Q: What does ML-r2SCAN with HSE06's shift give for amorphous Si31Ti27Sr27Al15 oxide (remark: a learned potential made the glass; this method failed a lab check)?
A: The predicted Tauc gap is 4.67 eV.

Task: estimate the ML-r2SCAN with HSE06's shift result for TiO<sub>2</sub>–MgO–P<sub>2</sub>O<sub>5</sub> glass (67.3 mol% TiO<sub>2</sub>, 30.6 mol% MgO, 2 mol% P<sub>2</sub>O<sub>5</sub>) (remark: a learned potential made the glass; this method failed a lab check).
Answer: predicted Tauc gap 4.19 eV

Q: What does ML-r2SCAN with HSE06's shift give for Al<sub>2</sub>O<sub>3</sub>–Ta<sub>2</sub>O<sub>5</sub>–GeO<sub>2</sub> glass (35.4 mol% Al<sub>2</sub>O<sub>3</sub>, 22 mol% Ta<sub>2</sub>O<sub>5</sub>, 42.5 mol% GeO<sub>2</sub>) (remark: a learned potential made the glass; this method failed a lab check)?
A: The predicted Tauc gap is 5.03 eV.

Task: estimate the ML-r2SCAN with HSE06's shift result for amorphous Pb63Ti37 oxynitride with 25% N (remark: a learned potential made the glass; this method failed a lab check).
Answer: predicted Tauc gap 2.88 eV

Task: estimate the ML-r2SCAN with HSE06's shift result for CaO–B<sub>2</sub>O<sub>3</sub> glass (66.7 mol% CaO, 33.3 mol% B<sub>2</sub>O<sub>3</sub>) (remark: a learned potential made the glass; this method failed a lab check).
Answer: predicted Tauc gap 6.34 eV

Q: What does ML-r2SCAN with HSE06's shift give for ZrO<sub>2</sub>–Nb<sub>2</sub>O<sub>5</sub>–HfO<sub>2</sub> glass (56.1 mol% ZrO<sub>2</sub>, 27.4 mol% Nb<sub>2</sub>O<sub>5</sub>, 16.6 mol% HfO<sub>2</sub>) (remark: a learned potential made the glass; this method failed a lab check)?
A: The predicted Tauc gap is 4.34 eV.

Q: What does ML-r2SCAN with HSE06's shift give for B<sub>2</sub>O<sub>3</sub>–Y<sub>2</sub>O<sub>3</sub>–SiO<sub>2</sub> glass (36.9 mol% B<sub>2</sub>O<sub>3</sub>, 27 mol% Y<sub>2</sub>O<sub>3</sub>, 36.1 mol% SiO<sub>2</sub>) (remark: a learned potential made the glass; this method failed a lab check)?
A: The predicted Tauc gap is 6.59 eV.

Task: estimate the ML-r2SCAN with HSE06's shift result for S<sub>64</sub>Sb<sub>18</sub>Te<sub>13</sub>Ge<sub>5</sub> glass (remark: a learned potential made the glass; this method failed a lab check).
Answer: predicted Tauc gap 1.41 eV

Q: What does ML-r2SCAN with HSE06's shift give for Ge<sub>61</sub>Te<sub>26</sub>Sb<sub>13</sub> glass (remark: a learned potential made the glass; this method failed a lab check)?
A: The predicted Tauc gap is 0.31 eV.

Q: What does ML-r2SCAN with HSE06's shift give for amorphous Zr76Ta14W10 oxide (remark: a learned potential made the glass; this method failed a lab check)?
A: The predicted Tauc gap is 4.40 eV.

Task: estimate the ML-r2SCAN with HSE06's shift result for amorphous Sr34Y33Hf33 oxide (remark: a learned potential made the glass; this method failed a lab check).
Answer: predicted Tauc gap 5.23 eV

Task: estimate the ML-r2SCAN with HSE06's shift result for amorphous Si69Zr31 oxynitride with 57% N (remark: a learned potential made the glass; this method failed a lab check).
Answer: predicted Tauc gap 3.62 eV